# Output of a DFT surrogate for real and hypothetical materials (not simulated directly)

With ML-r2SCAN meta-GGA, we obtain for Sr3Zn2AgIr4W8 (C2/m) an unscreened plasma frequency of 2.70 eV. Calculations on the (301) face of IrLiMoOs (#82) with ML-BEEF-vdW, on RPBE's structures yield an adsorption energy ΔE_N calculated with the BEEF-vdW functional of -1.51 eV. With ML-r2SCAN+rVV10, we obtain for Cs5NbO5 (C2/m) an electron effective mass of 0.65 m₀. With an ML model of a learned potential, we obtain for amorphous Sb46Al16Se38 a volumetric mass density of 5.14 g/cc. Calculations on Pa-3 CuS2(100) on I-42d CuInSe2(101), fit 2 with ML-r2SCAN+rVV10 (remark: this method failed a lab check) yield a W_sep of 0.45 J m-2. With ML-r2SCAN meta-GGA, we obtain for BiInO6V2 (#146) a static k value of 29.9. With ML-r2SCAN+rVV10 with HSE06 band edges, we obtain for NbRuSb(100) covered by PbS(110) a valence band offset (PbS relative to NbRuSb) of -0.08 eV. Calculations on Ba3Cu4Sn2 (#12) with ML-r2SCAN meta-GGA yield a bulk modulus B of 41.5 GPa. With ML-r2SCAN meta-GGA, we obtain for BCsO11S3 (#14) an E_f of -1.65 eV atom⁻¹. Calculations on aluminum incorporated on the indium sublattice in indium oxide (#206) with ML-r2SCAN with HSE06 band edges (remark: further charges may be stable) yield a donor level (+1/0) above Ev of 0.64 eV. With ML-r2SCAN+rVV10, we obtain for amorphous Ag24Ge6Si5Hf65 (remark: a learned potential made the glass) a formation energy of -0.06 eV atom⁻¹. Calculations on the (10-13) face of P2RuTi (#194) with ML-r2SCAN meta-GGA yield a work function Φ of 4.51 eV. Calculations on the (001) face of Ga2MgO2 (#141) with ML-RPBE yield an energy of adsorption of OH (GGA-RPBE) of -0.37 eV. With ML-r2SCAN meta-GGA, we obtain for LaAl3Ag4Sn (P-43m) a bulk modulus B of 83 GPa. Calculations on RbReO4 (Cmc21) with ML-PBE0 yield an ion-clamped dielectric constant of 2.50. Calculations on the Ni_La + La_Ni antisite pair in LaNi (#62) (charge: 0) with ML-r2SCAN meta-GGA yield an antisite pair formation energy (nearby sites) of 4.08 eV. With ML-r2SCAN meta-GGA, we obtain for LiIn(SO4)2 (P-1) an electron effective mass of 0.69 m₀. With ML-r2SCAN meta-GGA, we obtain for Li4MoO5 (P-1) a static k value of 21.0. With ML-r2SCAN+rVV10, we obtain for Zn(0001)/TiN(110) (rock salt structure) (remark: this method failed a lab check) a W_sep of 2.18 J m-2. With ML-r2SCAN meta-GGA, we obtain for the (100) face of CaGaIrLa (#38) a surface formation energy of 0.79 J m-2. With ML-r2SCAN meta-GGA, we obtain for the (12-31) face of AsB3C3CoSc2 (#174) a surface formation energy of 1.68 J m-2. Calculations on the (001) surface of SrAgZn2In (Imm2) with ML-RPBE yield a N adsorption energy (RPBE) of 0.39 eV. With ML-r2SCAN with HSE06 band edges, we obtain for TiAl2/F-terminated diamond(111) (remark: this method failed a lab check) an n-type SBH of 0.67 eV. Calculations on the (110) surface of HfRh3Ru (Pm-3m) with ML-r2SCAN+rVV10 yield a work function Φ of 4.42 eV.